Estimates from a network trained on simulations (not simulated directly).

crystal  symmetry  system  functional  remark  result
tetragonal ordered Sr0.5Ca0.5S  I41/amd  -  ML-r2SCAN  -  clamped-ion dielectric permittivity ε(∞) 4.42
SrIn2GeO6  Cmmm  -  ML-r2SCAN  -  ion-clamped dielectric constant (r²SCAN) 4.01
Sr8Pd2P  C2/m  -  ML-r2SCAN  -  plasma energy 1.86 eV
amorphous SiO2/HfO2 with an oxide layer of 75% Ba and 25% Ga  -  -  ML-r2SCAN  a learned potential made the glass; this method failed a lab check; the HfO2 is largely crystalline  threshold voltage shift ΔV_th -1.064 V
(01-14) trigonal BaCo2N3V3 surface  P3m1  -  ML-r2SCAN  -  surface energy per unit area 1.12 J/m2
Ga0.8125In0.1875Sb/InSb heterostructure, coherently strained to (001)-oriented GaSb  -  -  ML-HSE06 with spin–orbit coupling  this method failed a lab check  band offset VBM(In0.1875Ga0.8125Sb) − VBM(InSb) -0.25 eV
A15 tungsten  -  dilute V solute  ML-r2SCAN  -  heat of solution with respect to the pure elemental solute -0.16 eV
1L-SnSe/Nb2CS2 interface  -  -  ML-r²SCAN+rVV10  -  unrelaxed W_sep 0.43 J/m2
TaNi2 on SiGe(001)  -  -  ML-r²SCAN with HSE06 band edges  this method failed a lab check  Schottky barrier to the conduction band 0.67 eV
(210) tetragonal CuPd2Zn3 surface  P4/mmm  -  ML-r2SCAN  -  electron work function 4.44 eV
lanthanum bismuth oxide glass (Bi/(La+Bi) = 0.44)  -  -  ML-r²SCAN+rVV10  a learned potential made the glass  formation energy E_f -2.63 eV/atom
La8Zn6Co5Pt2  P-62m  -  ML-r2SCAN  -  B_0 64 GPa
bilayer AgSbP2Se6  -  -  ML-r²SCAN+rVV10  this method failed a lab check  work of separation 0.270 J/m2
monoclinic Ag32As7P24Pd  Cm  -  ML-r²SCAN+rVV10  -  E_f 0.05 eV/atom
TiSiTeO6  P42nm  -  ML-HSE06  -  E_f -2.17 eV/atom
tetragonal Ag5Mg2Pd  P4mm  -  ML-PBEsol  -  intrinsic resistivity at 300 K 3.58 uOhm cm
tetragonal Au4Ga5Ni6Sc3  I4/mmm  -  ML-r2SCAN  -  E_f -0.50 eV/atom
R-3m Sb(0001) on Cmcm BaPd(010)  -  -  ML-r²SCAN+rVV10  this method failed a lab check  work of separation 0.91 J/m2
monoclinic SbSiTe2  Pm  -  ML-r²SCAN+rVV10  -  E_f 0.10 eV/atom
trigonal Fe2O6W  P321  -  ML-r2SCAN  -  static dielectric constant 44.2
Si0.45Mg0.31Al0.24Ox glass  -  -  an ML model of a learned potential  -  dens. 2.58 g/cm3
monolayer BiOI on Td-WTe2  -  -  ML-r²SCAN+rVV10  -  unrelaxed W_sep 0.21 J/m2
ZrCrZn5  P4/mmm  -  ML-r2SCAN  -  B_0 95 GPa
(0001) rhombohedral Cl6LiN surface  R-3  from the bulk band edges  ML-r2SCAN  -  valence band maximum below the vacuum level 7.31 eV
orthorhombic Cs4I2Se  Cmmm  -  ML-r2SCAN  -  ion-clamped dielectric constant (r²SCAN) 2.91
Sr2MgS3  P-3m1  -  ML-r²SCAN+rVV10  without LO-TO splitting  highest optical phonon frequency at Γ 316 cm^-1
a-SiO2/CeO_x/a-HfO2  -  -  ML-r2SCAN  a learned potential made the glass; this method failed a lab check; the HfO2 is largely crystalline  threshold voltage shift ΔV_th -0.486 V
rhombohedral OTh3  R-3c  -  ML-r2SCAN  -  plasma energy 3.69 eV
(20-21) hexagonal Ag3GaOs3Si2 surface  P-62m  -  ML-r2SCAN  -  electron work function 4.72 eV
tetragonal InPPa2  I4/mmm  -  ML-r2SCAN  -  modulus of rigidity (G) 42.8 GPa
cubic Cd2O4Ti  Fd-3m  indium substituting for cadmium  ML-r²SCAN with HSE06 band edges  further charges may be stable  (+/0) level relative to the valence band maximum 3.69 eV
tetragonal Pt5YZn  P4/mmm  -  ML-r2SCAN  -  plasma energy 4.86 eV